Estimates for ideal, clean interfaces

Cu<sub>15</sub>Si<sub>4</sub>(110) (I-43d) with a TaSe<sub>3</sub>(001) (P2<sub>1</sub>/m) overlayer by estimated r2SCAN+rVV10 → interface separation energy 1.42 J m-2
Ga<sub>2</sub>Te<sub>5</sub>(101) (I4/m) with a Mg<sub>2</sub>Ge(110) (Fm-3m) overlayer by estimated r2SCAN+rVV10 → interface separation energy 0.84 J m-2